Estimates for ideal, clean interfaces

Au(100)/BeS(110) was studied in ML-r2SCAN+rVV10 (remark: this method failed a lab check: work of separation), where its work of separation equals 0.8 J/m2.
Within ML-r2SCAN+rVV10, Cu(111)/ZnCN$_{2}$(110) (remark: this method failed a lab check: work of separation) is found to have a work of separation of 0.9 J/m2.